Surrogate-model predictions for real and hypothetical materials (not simulated directly).

ML-r2SCAN with HSE06 band edges run on HfThO4 in P21, interstitial O, in the growth that favours it most (remark: further charges may be stable) finished: formation energy (charge +1, Fermi level at VBM) = 1.72 eV
ML-DFT (r2SCAN) run on Zr₄YN₆ in Cmcm finished: interband ε_2 at 1 eV = 8.8
ML-DFT (r2SCAN) run on SrCa4Se5 in C2/m finished: non-SOC r2SCAN band gap = 2.53 eV
ML-r2SCAN+U run on CuGe6O13 in P-1 finished: energy of the lowest non-ferromagnetic order relative to the ferromagnetic state = -1 meV per magnetic atom
ML-r2SCAN+rVV10 with HSE06 band edges run on Cl2AuSb in Cmcm, interstitial Sb, in the growth that favours it most (remark: further charges may be stable) finished: formation energy (charge +2, Fermi level at VBM) = 1.34 eV
ML-DFT (r2SCAN) run on Na2Li6Sn2GeO10 in P-1, at 300 K finished: lattice component of thermal conductivity (κ_l) = 3.12 W/(m K)
ML-r2SCAN, against HSE06's band edges run on Pd₃Li₃P₂S₈ in P1, copper at an interstitial site (Cuᵢ) finished: trap depth of the deepest defect level, relative to the nearest band edge = 0.58 eV
ML-DFT (r2SCAN) run on Hf₂NiS₄ in Fd3̄m finished: L* = 64.8
ML-DFT (r2SCAN) run on AgRuCa₂ in P4/mmm finished: LSPR quality factor −ε′/ε″ (λ = 633 nm) = 0.73
ML-DFT (r2SCAN) run on Rh2Ge2Ga in C2/m finished: mass density = 8.88 g cm⁻³
ML-r2SCAN+rVV10 run on PuNpTl₂S₄ in P2/m finished: energy separation to the next valence band of the same spin = 0.240 eV
ML-DFT (r2SCAN) run on Co3Ru2Fe3 in Immm finished: best-axis ρλ = 9.4 ×10⁻¹⁶ Ω m²
ML-DFT (r2SCAN) run on In₂Ir₃Hf₂ in R3̄m finished: interband ε_2 at 1.5 eV = 18.6
ML-hybrid DFT (HSE06) run on HfGeSe₃ in Pnma finished: estimated minimum direct band gap with spin-orbit coupling = 1.29 eV
ML-DFT (r2SCAN) run on SrIn in Pmma finished: interband ε_2 at 0.75 eV = 25.4
ML-r2SCAN+U run on K2RbMoF6 in P21/c finished: estimated energy gap including spin-orbit interaction = 3.71 eV
ML-DFT (r2SCAN) run on BaMg₂BIn in I4mm finished: best-axis ρλ = 15.0 ×10⁻¹⁶ Ω m²
ML-r2SCAN+U run on TcBe₂O₄ in P4₁22, at 300 K finished: LTC along the c-axis = 36 W/(m K)
ML-DFT (r2SCAN) run on Ba3La3MgTe6Pd19 in P4/mmm finished: bulk modulus B = 74 GPa
ML-r2SCAN+U shifted to the HSE06 gap run on CaBaF₄ in Cc finished: long-wavelength refractive-index anisotropy = 0.0106
ML-r2SCAN+rVV10 run on Sc₄La₈Se₆S₃N₆ in Ibam finished: maximum longitudinal phonon frequency at the Gamma point = 664 1/cm
ML-r2SCAN+rVV10 run on BaZrO₃(100) [Pm3̄m] with a MoC(101̄0) [P6̄m2] overlayer finished: interface dipole potential step ΔV = 1.27 eV
ML-DFT (r2SCAN) run on GaPd₂Sr in R3̄m finished: net spin moment = 0.000 Bohr magnetons per atom
ML-r2SCAN+rVV10 run on Ca₃Ba₃Sb₄As₂ in P6̄2m finished: estimated minimum direct band gap with spin-orbit coupling = 0.57 eV